Estimates, from a fitted model

Table. ML-estimated Debye temperature θ_D [kelvins].
Sr2Ge6MoB2Pd2: 300
La₀.₉₄Ce₀.₀₆: 139
Pd₀.₉₅Sn₀.₀₅: 266
Os0.71Pt0.29: 399
Ga2Sb3BrO9: 335
Sr3SO11: 311
Ni6SbW6: 361
Eu₀.₈₅Ca₀.₁₅Pd₂As₂: 231